Calculated results with some random noise added

formula  space group  case  theory  E<sub>b</sub> (> 0 is attractive) for (C<sub>O</sub>-H<sub>i</sub>) (q = +3) formed from C<sub>O</sub> (q = +2) + H<sub>i</sub> (q = +1) [eV]
ordered Hf<sub>0.5</sub>Zr<sub>0.5</sub>O<sub>2</sub>  Pc  pair made of a carbon-for-oxygen substitution and a hydrogen interstitial defect (C<sub>O</sub>–H<sub>i</sub>), alloy in an ordered configuration  approximate HSE06  0.99